Estimated by a model fitted to DFT

- P-6m2 NbN(10-10) on I-42d CuBS2(103): estimated r²SCAN+rVV10 (remark: this method failed a lab check: work of separation) work of interfacial separation 0.71 J/m2
- Ba$_2$ZnAs$_2$(110)/Na$_2$O(111) stack: estimated r²SCAN+rVV10 work of interfacial separation 0.48 J/m2
- BaGeF$_6$(10-10)/KI(110) stack: estimated r²SCAN+rVV10 work of interfacial separation 0.39 J/m2
- P-6m2 MoC(10-10) on Fm-3m LiF(100): estimated r²SCAN+rVV10 (remark: this method failed a lab check: work of separation) work of interfacial separation 0.43 J/m2
- SrO(100)/LuNbO$_4$(010) stack: estimated r²SCAN+rVV10 work of interfacial separation 0.74 J/m2
- YZn(110)/InGaN$_2$(010) [wurtzite (10-10)] stack: estimated r²SCAN+rVV10 (remark: this method failed a lab check: work of separation) work of interfacial separation 2.62 J/m2
- LuPd(110)/hexagonal Co(10-11) stack: estimated r²SCAN+rVV10 work of interfacial separation 3.14 J/m2
- Co$_2$MnSi(110)/ScSe(100) stack: estimated r²SCAN+rVV10 work of interfacial separation 2.08 J/m2
- ScPd$_3$(110)/RuSi(110) stack: estimated r²SCAN+rVV10 (remark: this method failed a lab check: work of separation) work of interfacial separation 3.8 J/m2
- IrGe(001)/Ta$_2$O$_5$(100) stack: estimated r²SCAN+rVV10 (remark: this method failed a lab check: work of separation) work of interfacial separation 0.84 J/m2
- BaPd(010)/GdGaO$_3$(100) stack: estimated r²SCAN+rVV10 (remark: this method failed a lab check: work of separation) work of interfacial separation 0.85 J/m2
- Pm-3n Mo3Si(111) on P63/mmc Hf2S(0001): estimated r²SCAN+rVV10 work of interfacial separation 4.78 J/m2
- R-3c LaAlO3(0001) on R-3m B6O(0001): estimated r²SCAN+rVV10 work of interfacial separation 2.56 J/m2
- Fm-3m Rh(100) on Pnma CaSnO3(010): estimated r²SCAN+rVV10 (remark: this method failed a lab check: work of separation) work of interfacial separation 2.32 J/m2
- ZnF$_2$(100)/hexagonal Si$_3$N$_4$(11-20) stack: estimated r²SCAN+rVV10 work of interfacial separation 1.83 J/m2
- Pnnm FeAs2(010) on Pnma NdRhO3(001): estimated r²SCAN+rVV10 work of interfacial separation 1.65 J/m2